Every entry in this file is a machine-learned estimate of what the listed functional would return, not a calculated or measured result. Some random noise has been added.

If you need the defect-pair binding energy (all species neutral, positive for attraction) for one Bi atom in place of a host O atom and P occupying one O site on neighbouring sites in wurtzite BeO, estimated HSE06 gives 2.5 eV.
In the case of the Zr5Ge3/SiGe(110) heterointerface hosting B occupying one Si site (remark: an idealized interface), the segregation energy per atom (most stable interface position minus a position inside the semiconductor) from estimated r2SCAN is -0.74 eV.
As for the In/Si(111) heterointerface hosting a single Cr interstitial (remark: an idealized interface), the energy of segregation (dopant at the optimal interface site minus dopant in the semiconductor) with estimated r2SCAN comes out at about -0.41 eV.
The estimated r2SCAN result for the segregation energy (energy change on moving the dopant from inside the semiconductor to its most stable interface site) of Mo at an interstitial site located at the Si(001)/amorphous Ta0.7Ga0.3O2.2 boundary (remark: an idealized interface; a learned potential made the glass) is -0.1 eV.
Note on an extra O atom between lattice sites directly beside the P-on-Ge substitution in SiGe (F-43m): binding energy (drop in energy from two distant neutral defects to one neutral pair) with estimated HSE06 is about 0.7 eV.
